CuAg4Pt4Au7 (space group Cmmm) was studied in ML-DFT (r2SCAN), where its unscreened free-carrier plasma energy ħω_p equals 6.33 eV. Within ML-r2SCAN+rVV10, orthorhombic Si2CN4(100) covered by rhombohedral GeSb2Te4(0001) is found to have an interface dipole Δ of -0.92 eV. Within ML-r2SCAN+rVV10, Bi6GeP2Se3 (space group R3m) is found to have an interband ε2 averaged over 800–2500 nm of 24.0. SrAl14Sb2Se19O8 (space group No. 194) was studied in ML-r2SCAN + spin-orbit coupling, where its valence-band spin-splitting constant equals 0.0000 eV Å. Within ML-r2SCAN+U, AlV2FeO6 (space group Cm) is found to have a maximum spin moment within an atomic sphere of 3.79 μB. Within ML-DFT (r2SCAN), Y12Mg10Tl6In2Pd3 (space group No. 139) is found to have a √⟨v_F²⟩ of 3.51 ×10⁵ m/s. Within ML-DFT (r2SCAN), LaFeAuAl5 (space group No. 44) is found to have an interband contribution to ε2 at 0.5 eV of 46. Within ML-r2SCAN+rVV10, amorphous Ge31As17Sb25Te27 (remark: a learned potential made the glass) is found to have an average bond distance of 2.671 Å. Within ML-DFT (r2SCAN), Ni2IrSi4 (space group C2/m) is found to have a color coordinate L* of 73.8. NaRbTiCl6 (space group P312) was studied in ML-r2SCAN+rVV10 shifted to the HSE06 gap, where its long-wavelength birefringence equals 0.0057. MoBO3 (space group No. 15) was studied in ML-DFT (r2SCAN), where its vibrational free energy F_vib at T = 100 K equals 100.3 meV per atom. AlPa3O8 (space group No. 2) was studied in ML-r2SCAN+U, where its estimated lowest direct bandgap equals 0.49 eV. SbTeCl (space group P3m1) was studied in ML-r2SCAN + spin-orbit coupling, where its SOC-induced conduction-band spin splitting equals 68.9 meV. NiCuAl (space group Cmcm) was studied in ML-DFT (r2SCAN), where its interband contribution to ε2 at 0.5 eV equals 48. Within ML-r2SCAN+rVV10 shifted to the HSE06 gap, FrIClF (space group No. 160) is found to have an optical anisotropy Δn (589 nm) of 0.47. Within ML-DFT (r2SCAN), Ni3RhB2 (space group No. 12) is found to have an absorption cross section per particle volume (C_abs/V) for a small sphere immersed in water, 700 to 1350 nm of 5.38 μm²/μm³.